Values estimated by a neural network for materials that may not exist.

compound	space group	method	result
W15AlPd48	Fmm2	ML-r²SCAN	modulus of elasticity in shear 89 GPa
Ti5In2Al	I4/mmm	ML-r²SCAN	enthalpy of formation -0.3 eV per atom
SrCa6Mo4O19	I-42d	ML-r²SCAN	r2SCAN-BTE orientationally averaged lattice thermal conductivity at 300 K in the isotopically pure limit 1.2 W/mK
P-3m1 CaMg2As2(0001)/Fm-3m PbSe(100) heterointerface, coincidence cell 4	-	ML-r²SCAN+rVV10 with HSE06 band edges	valence band discontinuity ΔE_v (positive if higher in CaMg2As2) 0.1 eV